Neural-network predictions for known or invented materials.

Zr6SGa (space group P4/mmm), (112) surface; ML-r2SCAN meta-GGA; vacuum work function: 3.86 eV
cubic Fe2CoIr (space group No. 225); ML-r2SCAN meta-GGA (remark: without LO-TO splitting); highest phonon wavenumber at q = 0 (without LO–TO splitting): 263 cm^-1
BaCa(CO3)2 (space group P21/m), interstitial H, in the growth that favours it most; ML-r²SCAN with HSE06 band edges (remark: further charges may be stable); formation energy ΔEf with the Fermi level at the center of the bandgap: 1.90 eV
Ge-Se-Si-Te glass (34 at.% Se, 22 at.% Si and 7 at.% Te, balance Ge); ML-r²SCAN+D3 (remark: a learned potential made the glass); formation energy: -0.06 eV atom⁻¹
monoclinic LuTcO4 (space group No. 11); ML-r2SCAN meta-GGA; estimated band gap Eg: 0.15 eV
rhombohedral LaMoN3(01-12) surface (space group No. 161); ML-r²SCAN+rVV10; surface energy σ: 1.49 J m-2
rhombohedral TiAl12(10-14) surface (space group No. 148); ML-r²SCAN+rVV10; surface energy σ: 1.18 J m-2
tantalum hafnium aluminum oxide glass (Ta0.45Hf0.29Al0.26O2.095); ML-r²SCAN+rVV10 (remark: a learned potential made the glass); Young's modulus E: 117 GPa